Q: What does ML-r2SCAN give for Li18Np5Ag12O30 (P-1, No. 2) (at T = 300 K)?
A: The lattice thermal conductivity (c) is 1.7 W/(m K).